Predictions of a model fitted to DFT for possibly hypothetical materials (not calculations):

When ZnMo2 intermetallic (space group No. 227) is calculated with ML-r2SCAN, the bulk modulus B is 211 GPa.
When Ba2La12In2Cu5Pt (space group No. 71) is calculated with ML-r2SCAN, the bulk modulus B is 33.8 GPa.
When Co2IrPt2 intermetallic (space group No. 166) is calculated with ML-r2SCAN, the bulk modulus B is 250 GPa.
We ran ML-r2SCAN on Nb36PtB23 (space group P-31m) and found that its bulk modulus B is 240 GPa.
When the magnesium manganese cobalt arsenide MgMn3Co7As4 (space group No. 82) is calculated with ML-r2SCAN, the bulk modulus B is 165 GPa.
We ran ML-r2SCAN on the cobalt platinum nitride CoPt7N16 (space group No. 148) and found that its bulk modulus B is 319 GPa.
When Zr8Ti7Al8Cu8Pd (space group P4mm) is calculated with ML-r2SCAN, the bulk modulus B is 126 GPa.
We ran ML-r2SCAN on Li2PmTl intermetallic (space group No. 225) and found that its bulk modulus B is 40.8 GPa.